Estimates for ideal, clean interfaces

compound & theory & remark & ideal work of separation [J/m²] \\
\hline
Pm-3m LaPb3(111) on Fm-3m Pd(111) & ML-predicted r²SCAN+rVV10 & - & 3.02 \\
monoclinic CuAl(001) deposited on kesterite-type Cu$_{2}$ZnGeTe$_{4}$(001) & ML-predicted r²SCAN+rVV10 & this method failed a lab check: work of separation & 1.6 \\
tetragonal TiAl(110) deposited on cubic Ge(100) & ML-predicted r²SCAN+rVV10 & this method failed a lab check: work of separation & 2.88 \\
cubic YPd$_{3}$(111) deposited on D019 Ti$_{3}$Al(0001) & ML-predicted r²SCAN+rVV10 & - & 3.92 \\
TiAl3-type NbGa$_{3}$(101) deposited on orthorhombic Si$_{2}$N$_{2}$O(110) & ML-predicted r²SCAN+rVV10 & this method failed a lab check: work of separation & 1.82 \\
Fm-3m ThN(111) on Fm-3m Na2Se(110) & ML-predicted r²SCAN+rVV10 & this method failed a lab check: work of separation & 0.86 \\
monoclinic Ni$_{3}$Sn$_{4}$(100) deposited on face-centered cubic Au(111) & ML-predicted r²SCAN+rVV10 & - & 2.47 \\
Cmcm SrSn(001) on Fddd TiGe2(111) & ML-predicted r²SCAN+rVV10 & - & 1.27 \\
cubic ZrRu(100) deposited on tetragonal Hf$_{2}$Si(001) & ML-predicted r²SCAN+rVV10 & - & 5.75 \\
hexagonal Cd(10-10) deposited on TaN(11-20) (P-62m) & ML-predicted r²SCAN+rVV10 & - & 1.19 \\
orthorhombic TaNi$_{3}$(001) deposited on B2 SmRh(111) & ML-predicted r²SCAN+rVV10 & - & 3.76 \\
Fd-3m LaRh2(111) on P2/c InNbO4(010) & ML-predicted r²SCAN+rVV10 & this method failed a lab check: work of separation & 2.14 \\
rhombohedral perovskite-type LaAlO$_{3}$(11−20)–Ba(110) interface & ML-predicted r²SCAN+rVV10 & this method failed a lab check: a work of adhesion's change between two substrates & 0.93 \\
WC-type ZrTe(11-20) deposited on anti-ThCr2Si2-type Gd$_{2}$BiO$_{2}$(001) & ML-predicted r²SCAN+rVV10 & - & 1.79 \\
orthorhombic Na$_{2}$PtO$_{2}$(011) deposited on rhombohedral Al$_{2}$O$_{3}$(01-12) & ML-predicted r²SCAN+rVV10 & - & 0.79 \\
body-centered cubic Li(110) deposited on rhombohedral KLaS$_{2}$(0001) & ML-predicted r²SCAN+rVV10 & this method failed a lab check: work of separation & 0.51 \\
tetragonal TaP(103) deposited on body-centered cubic Li(110) & ML-predicted r²SCAN+rVV10 & - & 2.25 \\
CsCl-type HoRh(110) deposited on rhombohedral KNdTe$_{2}$(0001) & ML-predicted r²SCAN+rVV10 & this method failed a lab check: work of separation & 0.31 \\
rock salt-type BaO(110)–Cu$_{3}$Au(111) interface & ML-predicted r²SCAN+rVV10 & this method failed a lab check: a work of adhesion's change between two substrates & 1.13 \\
SnSe(100) (Pnma) deposited on cubic CdS(110) & ML-predicted r²SCAN+rVV10 & - & 0.4 \\
tetragonal FeNi(101) deposited on hexagonal GaN(10-10) & ML-predicted r²SCAN+rVV10 & this method failed a lab check: work of separation & 2.43 \\
rhombohedral Ni$_{3}$S$_{2}$(10-11) deposited on cubic HfN(100) & ML-predicted r²SCAN+rVV10 & - & 2.15 \\
tetragonal WSi$_{2}$(001) deposited on orthorhombic WP$_{2}$(010) & ML-predicted r²SCAN+rVV10 & - & 2.67 \\
I4/mmm Ca2ZnN2(001) on R-3m KLaTe2(0001) & ML-predicted r²SCAN+rVV10 & - & 0.29 \\